Learned estimates of DFT results (not calculations).

Compound & Symmetry & Functional & Remark & Result \\
\hline
amorphous Si59H41 at 2.053 g/cm³ & - & ML-r²SCAN & a learned potential made the glass & static dielectric constant 11.4 \\
ZnGe2Te2 & P-3m1, no. 164 & ML-r²SCAN & - & estimated band gap 0.00 eV \\